Q: What does ML-r²SCAN give for CoFe₄B₂N (Cm, No. 8)?
A: The average sound velocity is 4.44 km/s.

Task: estimate the ML-r²SCAN result for TaLi₄Na₂O₁₂ (P1, No. 1).
Answer: average sound velocity 2.95 km/s

Task: estimate the ML-r²SCAN result for Ga₁₆Cu₇Zr₆ (Fm3̄m, No. 225).
Answer: average sound velocity 3.22 km/s

Q: What does ML-r²SCAN give for Hf8RhPd3 (P4/mmm)?
A: The average sound velocity is 2.37 km/s.

Q: What does ML-r²SCAN give for Dy₄PtZr (F4̄3m, No. 216)?
A: The average sound velocity is 1.92 km/s.

Q: What does ML-r2SCAN+U give for Cu₂Ti₃P₆TeO₂₄ (P1, No. 1)?
A: The average sound velocity is 3.86 km/s.

Q: What does ML-r2SCAN+rVV10 give for HgCsSe₆ (P1̄, No. 2)?
A: The average sound velocity is 1.42 km/s.

Task: estimate the ML-r²SCAN result for NaAlMo2O8 (C2/c).
Answer: average sound velocity 2.93 km/s

Q: What does ML-r²SCAN give for Fe2Co2MgIrGa2 (P-4m2)?
A: The average sound velocity is 3.14 km/s.

Task: estimate the ML-r²SCAN result for In₄AlSr (P4/mmm, No. 123).
Answer: average sound velocity 1.71 km/s

Q: What does ML-r²SCAN give for CrPdLaO₆ (P3̄1c, No. 163)?
A: The average sound velocity is 3.29 km/s.

Q: What does ML-r²SCAN give for Pd₁₂Tm₂P₇ (P6̄m2, No. 187)?
A: The average sound velocity is 2.34 km/s.